Estimated by a model fitted to DFT

## tetragonal MnIr(112)/orthorhombic YF3(010) interface
ML-r²SCAN+rVV10 results
remark: this method failed a lab check: work of separation
work of separation (WoS): 0.6 J/m²

## CsCl-type LiTl(100)/hexagonal Hf3Al3C5(0001) interface
ML-r²SCAN+rVV10 results
work of separation (WoS): 1.76 J/m²

## TaN(10-10) (P-6m2)/cubic Ge(110) interface
ML-r²SCAN+rVV10 results
remark: this method failed a lab check: work of separation
work of separation (WoS): 1.15 J/m²

## D03 LaMg3(100)/cubic Ir(100) interface
ML-r²SCAN+rVV10 results
work of separation (WoS): 4.28 J/m²

## cubic CeO2(111)/cubic SnTe(111) interface
ML-r²SCAN+rVV10 results
work of separation (WoS): 0.53 J/m²

## rhombohedral Al2O3(0001)/trigonal La2O2S(0001) interface
ML-r²SCAN+rVV10 results
work of separation (WoS): 1.74 J/m²

## cubic Mo3Ge(100)/cubic NaCl(100) interface
ML-r²SCAN+rVV10 results
remark: this method failed a lab check: work of separation
work of separation (WoS): 0.63 J/m²

## cubic BaSnO3(100)/PbFCl-type NdOCl(001) interface
ML-r²SCAN+rVV10 results
work of separation (WoS): 0.62 J/m²

## Ca(111)/MnP-structured NiSi(111)
ML-r²SCAN+rVV10 results
remark: this method has passed no lab check, and failed one on pairs that react
interfacial cleavage energy: 2.52 J/m²

## orthorhombic FeSe2(101)/cubic ZnGa2O4(100) interface
ML-r²SCAN+rVV10 results
work of separation (WoS): 1.51 J/m²

## rhombohedral RbLaO2(0001)/orthorhombic Rb2S3(110) interface
ML-r²SCAN+rVV10 results
work of separation (WoS): 0.29 J/m²

## Pnma BaCO3(001) on F-43m BeSe(110)
ML-r²SCAN+rVV10 results
work of separation (WoS): 0.34 J/m²

## Fd-3m MgCu2(111) on P-3m1 MgO2H2(0001)
ML-r²SCAN+rVV10 results
remark: this method failed a lab check: work of separation
work of separation (WoS): 0.91 J/m²

## orthorhombic PdSe2(001)/orthorhombic Al4CO4(010) interface
ML-r²SCAN+rVV10 results
work of separation (WoS): 0.27 J/m²

## cubic TiIr3(100)/bcc Li(100) interface
ML-r²SCAN+rVV10 results
work of separation (WoS): 3.47 J/m²

## I4/mmm Ca4Sb2O(001) on P42/mnm ZnSb2O6(100)
ML-r²SCAN+rVV10 results
work of separation (WoS): 1.26 J/m²

## tetragonal FePt(001)/perovskite Ti3AlC(100) interface
ML-r²SCAN+rVV10 results
work of separation (WoS): 4.41 J/m²

## pyrite-type PdSb2(100)/cubic KCl(100) interface
ML-r²SCAN+rVV10 results
remark: this method failed a lab check: work of separation
work of separation (WoS): 0.21 J/m²

## Li(110)/rock salt-structured VN(110)
ML-r²SCAN+rVV10 results
remark: this method has passed no lab check, and failed one on pairs that react
interfacial cleavage energy: 2.48 J/m²

## β-Zr2N2S(0001)/wurtzite-stannite Cu2MgSiSe4(110) interface
ML-r²SCAN+rVV10 results
work of separation (WoS): 0.56 J/m²

## Cu(001)/C(001) (diamond type)
ML-r²SCAN+rVV10 results
remark: this method failed its lab check
interfacial cleavage energy: 2.62 J/m²

## Fd-3m LaNi2(111) on Im-3m Fe(110)
ML-r²SCAN+rVV10 results
work of separation (WoS): 2.91 J/m²

## hexagonal TiB2(10-12)/cubic TiW(100) [bcc (100)] interface
ML-r²SCAN+rVV10 results
work of separation (WoS): 5.18 J/m²

## fcc Cu(100)/rhombohedral Bi4Se3(0001) interface
ML-r²SCAN+rVV10 results
work of separation (WoS): 1.17 J/m²

## orthorhombic ScSi(001)/cubic ZrRu(100) interface
ML-r²SCAN+rVV10 results
work of separation (WoS): 3.75 J/m²

## cubic YbHg(110)/hexagonal Ti2InN(10-10) interface
ML-r²SCAN+rVV10 results
work of separation (WoS): 1.63 J/m²

## bcc Na(100)/tetragonal Mo3B2(110) interface
ML-r²SCAN+rVV10 results
work of separation (WoS): 1.65 J/m²

## cubic ScB12(100)/hexagonal InN(10-10) interface
ML-r²SCAN+rVV10 results
remark: this method failed a lab check: work of separation
work of separation (WoS): 2.48 J/m²

## tetragonal BaZrN2(001)/orthorhombic SiSe2(110) interface
ML-r²SCAN+rVV10 results
work of separation (WoS): 0.33 J/m²

## orthorhombic PtGe(011)/rhombohedral Ba2NF(0001) interface
ML-r²SCAN+rVV10 results
remark: this method failed a lab check: work of separation
work of separation (WoS): 0.85 J/m²

## cubic DyH2(111)/TiO2(100) (P4_2/mnm) interface
ML-r²SCAN+rVV10 results
remark: this method failed a lab check: work of separation
work of separation (WoS): 1.78 J/m²

## hcp Os(0001)/cubic Si(111) interface
ML-r²SCAN+rVV10 results
remark: this method failed a lab check: work of separation
work of separation (WoS): 4.06 J/m²